Surrogate-model predictions

Crystal  System  Method  Reaction energy gain for Si_Ti(0) + Cr_i(+4) → Si_Ti–Cr_i(+4) [eV]
anatase TiO2  Si substituting for Ti directly beside interstitial Cr  ML-HSE06  0.78